Please note that all values here are machine-learned estimates of the indicated method's results, not actual calculations or measurements. Some random noise has been added.

Surrogate HSE | the hydrogen-iron pair (H_O–Fe_Sn) in α-SnO | binding energy E_b (neutral defects, positive means attraction) | 1.06 eV
If you need the binding energy Eb for neutral pair from neutral constituents (energy released on pairing) for the Se(C)–Bi(C) center in 4H-carborundum (P63mc), surrogate HSE gives 0.08 eV.
The surrogate HSE number for the E_b (positive = bound) for neutral defects of the Cu–Pt complex (Cu_i–Pt_i) in C (Fd-3m) is 4.1 eV.
In the surrogate r²SCAN description of rock salt-type barium oxide (001) covered first with 11.8 atoms of S per square nanometre and then with cobalt(0001) (remark: not checked against measurements), the film-substrate work of separation (including relaxation, with the impurity remaining on the surface where it is more stable) is about 0.15 J/m2.
We consider a substitutional S atom placed at the ZrW₂-on-silicon(110) interface (remark: an idealized interface), for which the surrogate r²SCAN interfacial segregation energy is -2.8 eV.
The segregation energy (best interface site versus semiconductor bulk, negative values favour pile-up) for the Sb-on-Si substitution at the SiGe(110) face beneath a layer of Ti₅Ge₃ (remark: an idealized interface), according to surrogate r²SCAN, is about -0.7 eV.
